# Learned estimates of DFT results for known or invented materials (not simulated directly)

With ML-RPBE, we obtain for the (0001) Al3Ta4Se6S8 surface [P-3] an adsorption energy of C by RPBE of 4.4 eV.
Calculations on Cu_i in CuGa9Zn2Se12 [I-42d] (growth conditions most conducive to defect formation) with ML-r2SCAN with HSE06 band edges (remark: further charges may be stable) yield a formation energy with Fermi level in mid gap of 1.1 eV.
Calculations on glassy 78HfO2-22Nb2O5 (mol%) with ML-r2SCAN+rVV10 (remark: a learned potential made the glass) yield a formation energy of -3.4 eV/atom.
Calculations on TaCu2O4 [P-1] with ML-DFT-HSE06 yield an estimated band gap of 1.9 eV.
With ML-DFT-r2SCAN, we obtain for glassy 43.1Al2O3-46.2HfO2-10.8La2O3 (mol%) (remark: a learned potential made the glass) a static dielectric constant of 14.
With ML-HSE06 + spin-orbit coupling, we obtain for the AlAs0.125Sb0.875/AlSb heterojunction, (001) orientation, at the in-plane lattice constant of GaAs (remark: this method failed a lab check) a hole barrier from the first layer into the second of -0.1 eV.
Calculations on Pb3TiO4 [Pnma] with ML-r2SCAN+U+rVV10 yield an estimated band gap of 0.1 eV.
With ML-r2SCAN+U+rVV10, we obtain for Ni3Fe2(SeO3)6·2H2O [P-1] a shear modulus of 28 GPa.
With ML-DFT-r2SCAN, we obtain for the Ru_Si–Si_Ru double antisite in RuCuSi [P4/nmm] (charge: 0) an energy to exchange two nearby atoms of 2.6 eV.
Calculations on Ga5Fe2Cu5Ge2B2 [P3m1] with ML-DFT-r2SCAN yield a shear modulus of 57 GPa.
With ML-r2SCAN+rVV10, we obtain for glassy Si41S26Se33 (remark: a learned potential made the glass) a formation energy of -0.4 eV/atom.
Calculations on double-layer Nb2As6I with ML-r2SCAN+rVV10 (remark: this method failed a lab check) yield a work of separation of 0.35 J/m².
With ML-r2SCAN+rVV10, we obtain for rhombohedral RbLuO2(0001) on cubic BaO(100) (remark: this method failed a lab check) a work of separation of 0.2 J/m².
Calculations on Ca2Mg7MnFeO12 [P42/m] (at 300 K) with ML-r2SCAN+U yield an isotopically pure lattice thermal conductivity of 10 W/(m K).
With ML-DFT-r2SCAN, we obtain for Al3Cu on an a-SiO2 substrate (remark: a learned potential made the glass) a unrelaxed work of separation of 0.7 J/m².
With ML-DFT-r2SCAN, we obtain for the (101) RhMnAs surface [Pnma] a surface energy of 1.1 J/m2.